ML estimates for materials that may not exist:

Compound	Symmetry	Theory	Remark	Result
Ti-terminated Ti5Si3(10−11)/Au(001) interface	-	ML-r2SCAN+rVV10	this method failed a lab check	work of adhesion (at most twice the metal's surface energy) 2.80 J/m²
CaAcAl3O7	Cmm2	ML-DFT (r2SCAN)	-	Debye temperature of the mean phonon frequency 790 K